Surrogate-model predictions

According to surrogate r2SCAN, diffusing P interstitials carrying total charge +3 in HfO2 (monoclinic) has a migration barrier of 2.65 eV.

At the surrogate HSE06 level, Be at a site normally held by Si and Cr substituting for C on neighbouring sites in 4H-SiC shows a binding energy (positive if they attract) (Fermi level at the valence band's top) of 2.58 eV.

At the ML-predicted HSE06 level, the V_N-Be_i pair in wurtzite GaN shows a pair binding energy at total charge +1 of 2.68 eV.

According to ML-predicted HSE06, Ta on the Al sublattice directly beside the Ta-on-Al substitution in α-Al2O3 has a pair binding energy at total charge +2 of 0.54 eV.